# Surrogate-model predictions for real and hypothetical materials (not calculations)

the strontium silver rhodium fluoride SrAgRhF$_{6}$ (space group P$\bar{4}$m2, no. 115) was studied in ML-r2SCAN meta-GGA, where its compression modulus equals 62 GPa. monolayer PtTe2 on IrTe2 was studied in ML-r2SCAN+rVV10 with HSE06 band edges (remark: this method failed a lab check), where its Schottky barrier Φ$_{n}$ equals 0.74 eV. Within ML-HSE06 hybrid DFT, a H interstitial in sodium copper titanium sulfide NaCuTiS$_{3}$ (space group Pnma, no. 62) (remark: further charges may be stable) is found to have a (+1/0) level relative to the valence band maximum of 0.77 eV. Hf$_{2}$Ti$_{4}$Be$_{3}$Fe$_{6}$Ni$_{5}$ (space group P3m1, no. 156) was studied in ML-r2SCAN meta-GGA, where its intraband plasma frequency equals 2.03 eV. Y2Mg15Zr4Sn11 (space group P-1) was studied in ML-r2SCAN meta-GGA, where its mean linear CTE at room temperature equals 14.4 10⁻⁶/K. Within ML-r2SCAN meta-GGA, Ba$_{3}$Ta$_{2}$ZnMoO$_{12}$ (space group P$\bar{3}$m1, no. 164) (300 K) is found to have a κ$_{lat}$ without phonon-isotope scattering of 2.80 W/(m·K). Within ML-r2SCAN meta-GGA, Zr$_{2}$NbZn$_{6}$ intermetallic (space group P6/mmm, no. 191) is found to have a compression modulus of 125 GPa. Within ML-r2SCAN meta-GGA, Ca8Mn3N8 (space group C2/m) is found to have an estimated energy band gap of 0.00 eV.